Values estimated by a neural network for materials that may not exist:

Crystal  Symmetry  Method  Atomisation energy per atom [eV/atom]
Zr3Ru4Al  No. 166  ML-r2SCAN  6.48
MgIn2Cl8  No. 15  ML-r²SCAN+rVV10  3.16
YZr6Cu4Sb3  No. 194  ML-r2SCAN  4.96
SrBi2Te4  No. 122  ML-r²SCAN+rVV10  3.13
LiIrS2  No. 164  ML-r2SCAN  4.47
MgTaCu  Pnma  ML-r2SCAN  4.43
La3In2Sn2Os4  No. 139  ML-r2SCAN  5.35
Ba2CaNb2O8  R-3m  ML-r2SCAN  6.34
IrSrCu3  P-1  ML-r2SCAN  4.18
SmSI-type HfNCl  -  ML-r²SCAN+rVV10  6.52
BaAu2SnSb  No. 119  ML-r²SCAN+rVV10  3.89
Er2ThMoO5  I4mm  ML-r2SCAN  7.09
SiB3O6  No. 205  ML-r2SCAN  6.45
La6Ta3Zn13Si11  No. 128  ML-r2SCAN  4.07
Sr2Bi5O8  No. 65  ML-r²SCAN+rVV10  4.29
NaV3O8  No. 72  ML-r2SCAN  5.61